These calculated values have been blurred a little, so none is exact

Crystal	Symmetry	System	Method	Remark	Result
monoclinic HfO2	-	F at an O site beside an Al atom occupying a Hf site	approximate HSE06	the host may rearrange around Al_Hf–F_O(+2); the host may rearrange around Al_Hf(+1)	binding energy (positive if they attract) (Fermi level at the host's own trapped hole's level) -0.12 eV
β-Ga2O3	-	first-neighbour pair formed by Ge on the Ga sublattice and C at a site normally held by O	approximate HSE06	-	binding energy associated with C_O(-2) + Ge_Ga(+1) → C_O–Ge_Ga(-1) 1.88 eV
wurtzite GaN	-	As on N's site next to interstitial Be	approximate HSE06	-	energy released by the reaction As_N(0) + Be_i(+2) → As_N–Be_i(+2) -0.13 eV
bixbyite Sc2O3	-	Al_Sc-N_O pair	approximate HSE06	-	binding energy at E_F = mid-gap 0.17 eV
monoclinic ZrO2	-	Ca_Zr-Nb_Zr pair	approximate HSE06	-	complex binding energy for total charge -3 -0.38 eV
β-Si3N4	-	first-neighbour pair formed by one O atom in an interstitial position and a single Si atom replacing N	approximate HSE06	Si_N–O_i(+1) can rearrange into a lower defect; the host may rearrange around Si_N–O_i(+1); Si_N–O_i can rearrange into a lower defect	fixed-charge binding energy for Si_N(+1) + O_i(0) → Si_N–O_i(+1) 2.94 eV
silicon	-	Ge at a site normally held by Si and As on the Si sublattice side by side	approximate HSE06	-	binding energy (positive if they attract) (As_Si(+1) + Ge_Si(0) → As_Si–Ge_Si(+1)) -0.16 eV
alpha-quartz SiO2	P3221	complex of interstitial F and the F_i defect at nearest-neighbour separation	approximate HSE06	the host may rearrange around F_i–F_i(0); F_i can rearrange into a lower defect	neutral-state association energy 2.27 eV
rutile GeO2	-	Ga_Ge-N_O pair	approximate HSE06	-	binding energy evaluated at the conduction band's bottom -0.92 eV
molybdenite (MoS2)	P63/mmc	Nb in place of one Mo atom beside Cl in place of one S atom	approximate HSE06	-	binding energy of the pair in charge state -1 0.42 eV
HfZrO4	Pc	nearest-neighbor pair of substitutional N on the O sublattice and a N_O substitution, an ordered alloy	approximate HSE06	-	neutral-state association energy 1.31 eV
HfSiO4	I41/amd	Ti at a site normally held by Hf in the first coordination shell of the Al-on-Si substitution	approximate HSE06	-	binding energy (positive if they attract) (Fermi level at mid-gap) 0.19 eV
4H-SiC	-	As on Si's site next to a vacancy of Si	approximate HSE06	As_Si–v_Si can rearrange into a lower defect; v_Si can rearrange into a lower defect	pair binding energy (As_Si(+1) + v_Si(-2) → As_Si–v_Si(-1)) 0.93 eV
hexagonal La2O3	P-3m1	Y replacing a La atom paired with interstitial O	approximate HSE06	-	binding energy (attraction positive) for Y_La(0) + O_i(-2) → Y_La–O_i(-2) 0.35 eV
alpha-Al2O3	R-3c	Ca_Al substitution next to a H interstitial	approximate HSE06	-	pair binding energy at total charge +1 0.88 eV
ZB GaAs	-	nearest-neighbour configuration of a single As vacancy and the Te_As substitutional defect	approximate HSE06	Te_As–v_As can rearrange into a lower defect; v_As can rearrange into a lower defect	binding energy for E_F pinned at the valence band's top 0.29 eV
wurtzite AlN	-	nearest-neighbor pair of an extra, interstitial N atom and S in place of one N atom	approximate HSE06	-	binding energy, neutral complex from neutral partners 4.02 eV
2H-WSe2	P63/mmc	one Cl atom in place of a host Se atom and a single Cl atom replacing Se on neighbouring sites	approximate HSE06	-	binding energy of the neutral pair 0.65 eV
germanium	-	C on Ge's site next to interstitial O	approximate HSE06	-	E_B (neutral) 0.58 eV
sinoite (Si2N2O)	-	Al_Si-C_N pair	approximate HSE06	the host may rearrange around Al_Si–C_N(+2)	energy released by the reaction Al_Si(+1) + C_N(+1) → Al_Si–C_N(+2) 2.14 eV
h-BN	P63/mmc	B on N's site next to B on N's site	approximate HSE06	-	binding energy of the pair in charge state -2 1.14 eV
rutile SnO2	-	Zn atom occupying a Sn site beside a N_O substitution	approximate HSE06	-	binding energy associated with N_O(0) + Zn_Sn(-2) → N_O–Zn_Sn(-2) 0.01 eV
bixbyite In2O3	Ia-3	Al_In-Zr_In complex	approximate HSE06	-	binding energy for all-neutral constituents 0.1 eV
wurtzite BeO	-	Li_Be-Li_Be complex	approximate HSE06	-	complex binding energy for total charge -2 -0.81 eV